# ML estimates (not calculations)

With ML-r2SCAN, we obtain for the a-HfO₂/crystalline NbTaC₂ interface, interfacial oxygen 2 nm⁻² (remark: a learned potential made the glass) a W_sep (unrelaxed) of 3.49 J/m^2.
Calculations on monoclinic PbLa₂Te₄ in C2/m with ML-r2SCAN+rVV10 (remark: without LO-TO splitting) yield a maximum zone-center phonon frequency (no LO-TO splitting) of 145 cm^-1.